Compound  Symmetry  System  Method  Result
Ca3ScSiCN3  P21/c, No. 14  temperature: 300  ML-r2SCAN+rVV10  κ_L (avg., isotopically pure, 300 K, r2SCAN-BTE) 4.6 W/(m·K)
lithiotantite (LiTa3O8)  -  at 300 K  ML-r²SCAN  phonon thermal conductivity of the isotopically pure crystal 3.3 W/(m·K)
CaGa2Cl8  C2/m, No. 12  temperature: 300  ML-r2SCAN+rVV10  κ_L (avg., isotopically pure, 300 K, r2SCAN-BTE) 0.64 W/(m·K)
LuBiSe3  R3m, No. 160  temperature: 300  ML-r2SCAN+rVV10  κ_L (avg., isotopically pure, 300 K, r2SCAN-BTE) 2.96 W/(m·K)
Sc5Al4Ga3Pb2O20  I4/mmm, No. 139  temperature: 300  ML-r²SCAN  κ_L (avg., isotopically pure, 300 K, r2SCAN-BTE) 3.02 W/(m·K)
In2AsO5  Pna21, No. 33  at 300 K  ML-r2SCAN+U  phonon thermal conductivity of the isotopically pure crystal 2.76 W/(m·K)
CsLi2Bi  Pmmn, No. 59  temperature: 300  ML-r2SCAN+rVV10  κ_L (avg., isotopically pure, 300 K, r2SCAN-BTE) 1.38 W/(m·K)
Cu2MnGeSe4  I-4, No. 82  temperature: 300  ML-r²SCAN  κ_L (avg., isotopically pure, 300 K, r2SCAN-BTE) 4.7 W/(m·K)
PrEuTiO4  P-1  at 300 K  ML-r2SCAN+U  phonon thermal conductivity of the isotopically pure crystal 3.3 W/(m·K)
CdY2O4  Cmcm, No. 63  at 300 K  ML-r²SCAN  phonon thermal conductivity of the isotopically pure crystal 5.4 W/(m·K)
Al15BN16  P3m1  -  ML-r²SCAN  κ_L (avg., isotopically pure, 300 K, r2SCAN-BTE) 98 W/(m·K)
Ba2BiAlO6  P-3m1, No. 164  temperature: 300  ML-r²SCAN  κ_L (avg., isotopically pure, 300 K, r2SCAN-BTE) 3.4 W/(m·K)